Estimates for ideal, clean interfaces

Q: What does surrogate r2SCAN+rVV10 give for CuInS2 (101) with a CaCl2 (100) overlayer?
A: The separation work is 0.5 J/m^2.

Task: estimate the surrogate r2SCAN+rVV10 result for FeSi (110) with a FeNi (100) overlayer (remark: this method failed a lab check: work of separation).
Answer: separation work 4.2 J/m^2

Task: estimate the surrogate r2SCAN+rVV10 result for AlTi4N3 (0001) with a Ti3AlC (111) overlayer.
Answer: separation work 5.8 J/m^2

Q: What does surrogate r2SCAN+rVV10 give for Ta2C (0001) with a Ta (110) overlayer?
A: The separation work is 5.8 J/m^2.

Task: estimate the surrogate r2SCAN+rVV10 result for SrMg2N2 (10-11) with an AgInSe2 (110) overlayer.
Answer: separation work 0.7 J/m^2

Task: estimate the surrogate r2SCAN+rVV10 result for SiO2 (101) [P41212] with a SrCO3 (100) overlayer.
Answer: separation work 2.4 J/m^2

Task: estimate the surrogate r2SCAN+rVV10 result for R-3m Bi4Se3(0001) on Pnnm CrB4(001).
Answer: separation work 1.1 J/m^2

Task: estimate the surrogate r2SCAN+rVV10 result for Al (110) with a Rh2P (110) overlayer.
Answer: separation work 3.3 J/m^2

Task: estimate the surrogate r2SCAN+rVV10 result for Ta2GaC (0001) with a LiGa (111) overlayer.
Answer: separation work 2.6 J/m^2

Task: estimate the surrogate r2SCAN+rVV10 result for P-31c Ti3O(10-11) on Pm-3m SmRh(110).
Answer: separation work 3.4 J/m^2

Q: What does surrogate r2SCAN+rVV10 give for Ag3Sn (100) with a ScPt3 (100) overlayer?
A: The separation work is 2.9 J/m^2.

Task: estimate the surrogate r2SCAN+rVV10 result for YB2 (11-20) with a SrTl (110) overlayer.
Answer: separation work 2.1 J/m^2